Rough figures, taken from calculations and perturbed at random.

Going by approximate HSE06 hybrid DFT, the acceptor ionization energy (0/−) for Zn on Ga's site next to a vacancy of Ga in wurtzite GaN (P63mc) (remark: Zn_Ga–v_Ga(0) can rearrange into a lower defect; the host may rearrange around Zn_Ga–v_Ga(0); Zn_Ga–v_Ga can rearrange into a lower defect) should be 1.5 eV.
In this work, the work of separation W_sep without relaxation for the interface between crystalline Zr3WC4 and amorphous HfO2, with 4.5 interfacial O atoms per nm² (remark: a learned potential made the glass) at the approximate r2SCAN meta-GGA level is 2.93 J/m².
Approximate r²SCAN+rVV10 with HSE06 band edges puts the conduction-band offset (PdS2 minus ZrSeS) for monolayer PdS2 stacked on monolayer ZrSeS at about 0.80 eV.
Our approximate HSE06 + spin-orbit coupling estimate of the conduction-band offset (Hg0.1875Mg0.8125Se0.6875Te0.3125 minus Zn0.3125Mg0.6875Te) for the Zn0.3125Mg0.6875Te/Hg0.1875Mg0.8125Se0.6875Te0.3125 interface, coherently strained to (001)-oriented GaSb is about -0.81 eV.
